Machine-learning estimates, not calculations

crystal  theory  remark  work of separation [J/m²]
Pb(111) on a ZnCl₂(010) substrate  ML-r2SCAN+rVV10  this method failed a lab check: work of separation  0.28
Sr(001) on MgB2(10−11) (aluminium diboride structure)  ML-r2SCAN+rVV10  this method has passed no lab check, and failed one on pairs that react  1.55
SrSb₂O₆(112̄0) on a MnPS₃(001) substrate  ML-r2SCAN+rVV10  -  0.32
Fm-3m Ir(110) on Fm-3m Cs2PbCl6(110)  ML-r2SCAN+rVV10  this method failed a lab check: work of separation  1.41
Be(101̄1) on a Tm(101̄0) substrate  ML-r2SCAN+rVV10  -  2.87
Be(0001) on Si3N4(0001) (β-silicon nitride structure)  ML-r2SCAN+rVV10  this method failed its lab check  1.29
Ni₃Si(111) on a Sb(011̄5) substrate  ML-r2SCAN+rVV10  -  1.82
Cmmm BiTi8O7(010) on P4/nmm AcOBr(001)  ML-r2SCAN+rVV10  this method failed a lab check: work of separation  0.33
interface between Ru(0001) and MgF₂(101)  ML-r2SCAN+rVV10  this method failed a lab check: a work of adhesion's change between two substrates  0.71
Cu(100) on a CuScO₂(112̄0) substrate  ML-r2SCAN+rVV10  this method failed a lab check: work of separation  1.27
Pm-3n V3Sn(111) on Fm-3m Cu(111)  ML-r2SCAN+rVV10  -  3.3
CaO(100) on a BiO₂(100) substrate  ML-r2SCAN+rVV10  -  0.54